ML-r²SCAN+rVV10 with HSE06 band edges gives a BP(110)/WSe₂(0001) junction a valence-band offset (BP minus WSe₂) of -0.75 eV. ML-r²SCAN, quasi-harmonic to first order predicts that Ca12GaSb6As3 in P-4m2 has an αV/3 at room temperature (r2SCAN) of 14.4 ×10⁻⁶ K⁻¹. ML-r²SCAN gives the (011) face of Mo₄O₁₀(NbO₄) in P2₁2₁2₁ a work function φ of 6.21 eV. an ML model of the study of adsorption in HSE06 (starting from r²SCAN's structures) predicts that a (100)-oriented TiAu₃Al₂ surface in P2₁ has a hybrid-DFT (HSE06) adsorption energy for *N of -0.84 eV. ML-HSE gives Cu2MnCO2F6 in C2/m a predicted electronic band gap of 2.84 eV. ML-r²SCAN gives Ba₉YBIr₂O₁₆ in P321 an electronic contribution to the dielectric constant of 4.61. ML-r²SCAN gives NiSi₂Ga in Pmmn a plasma frequency ωp of 5.43 eV. ML-r²SCAN with hybrid band edges gives the Pr₀.₆Sc₀.₄O₁.₅/InGaSb₂ insulator-semiconductor interface (remark: a learned potential made the glass; this method failed a lab check; 4f levels left out) a conduction-band offset (Pr₀.₆Sc₀.₄O₁.₅ minus InGaSb₂) of 2.84 eV. ML-r²SCAN with HSE06's shift gives a-TiO₂–Nb₂O₅ (74.2 mol% TiO₂, 25.8 mol% Nb₂O₅) (remark: a learned potential made the glass; this method failed a lab check) a predicted Tauc band gap of 4.06 eV. ML-GGA-PBEsol gives Nb3Pd8Au2Se15S in P4/mmm a formation energy from the elements of -0.41 eV/atom. ML-r²SCAN+rVV10 predicts that a neutral tellurium vacancy in yttrium(III) telluride in Fddd (at the Te-rich extreme) has a ΔEf of 3.84 eV. ML-r²SCAN gives a (110)-oriented Hf₃TaC₂N₂ surface in I4mm a work function φ of 2.70 eV. ML-r²SCAN predicts that Sr₄Ca₈S₉O₃ in P1̄ has a direction-averaged phonon thermal conductivity of the isotopically pure crystal at room temperature from the Boltzmann transport equation with r2SCAN of 3.4 W/(m K). ML-r²SCAN+rVV10 predicts that the (010) surface of YSiS3 in P21/c has a γ_surf of 0.60 J m-2. ML-r²SCAN+rVV10 with HSE06 band edges predicts that a Cu₂SnS₃(010)/BeSe(110) junction, coincidence cell 2 has a valence-band offset (Cu₂SnS₃ minus BeSe) of 0.86 eV. ML-r²SCAN+rVV10 with HSE06 band edges gives a LaTe(100) contact on Ca₂Sn(100) (remark: this method failed a lab check) a φBn of 0.24 eV.